Machine-learning estimates, not calculations

compound, theory, remark, result
TiSi (210) with an Ag (111) overlayer, ML-r2SCAN+rVV10, "this method has passed no lab check, and failed one on pairs that react", work of separation (WoS) 1.99 J m⁻²
α-W (110)/BaH2 (011), ML-r2SCAN+rVV10, this method failed a lab check: work of separation, work of interfacial separation 1.9 J m⁻²
Ru(0001) on GeO2(101) (rutile structure), ML-r2SCAN+rVV10, this method failed a lab check: a work of adhesion's change between two substrates, work of separation (WoS) 2.09 J m⁻²
P63/mmc Ta4AlC3(0001) on Imm2 Cu2GeTe3(101), ML-r2SCAN+rVV10, -, work of interfacial separation 2.67 J m⁻²
I41/amd Sn(100) on P-3m1 Sc2C(10-10), ML-r2SCAN+rVV10, -, work of interfacial separation 2.02 J m⁻²
YScO3 (110)/GdScO3 (110), ML-r2SCAN+rVV10, -, work of interfacial separation 3.97 J m⁻²
PdCu3 (111)/Mg2Ge (111), ML-r2SCAN+rVV10, this method failed a lab check: work of separation, work of interfacial separation 1.76 J m⁻²
TiS3 (10-1)/Ga2Se3 (010), ML-r2SCAN+rVV10, -, work of interfacial separation 0.3 J m⁻²
Ru (0001)/BeS (110), ML-r2SCAN+rVV10, this method failed a lab check: work of separation, work of interfacial separation 1.78 J m⁻²
Mo (110)/TaBO4 (110), ML-r2SCAN+rVV10, this method failed a lab check: work of separation, work of interfacial separation 2.32 J m⁻²
Cu2SnTe3 (010)/Bi2Te2S (0001), ML-r2SCAN+rVV10, this method failed a lab check: work of separation, work of interfacial separation 0.22 J m⁻²
NbSe2 (0001)/A15 W (111), ML-r2SCAN+rVV10, -, work of interfacial separation 2.85 J m⁻²
Ibam V6Si5(110) on R-3m SnSb2Te4(0001), ML-r2SCAN+rVV10, this method failed a lab check: work of separation, work of interfacial separation 1.74 J m⁻²
V2B3 (010)/Ti3AlC (100), ML-r2SCAN+rVV10, -, work of interfacial separation 6.34 J m⁻²
TiH2 (101)/TaAs (101), ML-r2SCAN+rVV10, -, work of interfacial separation 2.04 J m⁻²
TlF3 (010)/RbO (011), ML-r2SCAN+rVV10, -, work of interfacial separation 1.3 J m⁻²